Estimates, from a fitted model

For each compound: ML-estimated shear modulus [gigapascals]; ML-estimated melting point [K]
scandium titanium carbide (ScTi3C2): 91, 2284
calcium holmium aluminum oxide (CaHo2Al2O7): 110, 2063
ruthenium niobium oxide (RuNbO4): 89, 1750
Ca2.99Y0.01Fe1.96Ga0.04Si3O12: 89, 1824
barium cadmium antimonide (Ba2CdSb2): 18.7, 1320
AsF3 (arsenic trifluoride): 7.0, 299
Zn0.629Ni0.111Fe0.18Mg0.08Al2O4: 102, 2049
ruthenium carbide (Ru3C): 127, 1925
rubidium aluminum hydride (Rb3Al2H9): 9.0, 644
NaSi0.45Ge0.55: 12.2, 779
Lu-La compound Lu0.8La0.2: 23.9, 1592
strontium lanthanum aluminum oxide (SrLa2Al2O7): 98, 2085
Nb9AsO25: 63, 1660
ScMo2: 57, 2212
Al-Co-Fe-W compound Al0.8Co1.264Fe5.056W0.88: 88, 1509
GdSi1.9Ge0.1: 47.1, 1684
yttrium strontium gallium oxide (Y2SrGa2O7): 68, 1933
RbMnVO4: 22.9, 1316
Ti5SiGd2: 46.4, 1666
InRbAs4O12: 27.9, 1235
Yb2C2O7: 53, 1603
Cd-Sn compound CdSn: 8.7, 458
ZnNi2Sb2Rh: 52, 1251
Ti2BTe: 74, 1951